Estimates from a network trained on simulations for possibly hypothetical materials (not calculations).

Compound	Symmetry	System	Theory	Result
Pnma NdScO3(100) on P63mc LaN(11-20)	-	-	ML-r2SCAN+rVV10	minimum interfacial distance 2.3 Å
ZrPtIn2	Cmcm	(021) surface	ML-r2SCAN meta-GGA	isotropic part of the surface stress tensor (positive for tension) 2.1 N/m
Li2PbGeO4	I-4m2	-	ML-r2SCAN meta-GGA	energy separation between the two highest valence bands 0.94 eV
CaSnF6(01-12) (R-3)/strontium zirconate (110) (Pm-3m)	-	-	ML-r2SCAN+rVV10	interfacial dipole energy 0.6 eV